Machine-learning estimates, not calculations

With surrogate r²SCAN+rVV10, we obtain for fcc Pt (100) on a cubic Pd3Sn (110) substrate an interface separation energy of 3.7 J/m^2.

Calculations on cubic InP (100) on a monoclinic Li3TaO4 (001) substrate with surrogate r²SCAN+rVV10 yield an interface separation energy of 0.91 J/m^2.

With surrogate r²SCAN+rVV10, we obtain for Fm-3m Fe3Al(100) on Pm-3m NbIr3(100) an interface separation energy of 6.6 J/m^2.

Calculations on I4/mmm In(101) on P4/mmm Sr2Nb5O9(001) with surrogate r²SCAN+rVV10 yield an interface separation energy of 0.91 J/m^2.